Estimates from a network trained on simulations for possibly hypothetical materials (not first-principles results)

ML-r2SCAN+rVV10 on a learned potential's paths run on tetragonal BaSnTeS (space group P422, tetragonal), Ba_i diffusion, ion charge: 2, path: the easiest finished: migration barrier = 0.37 eV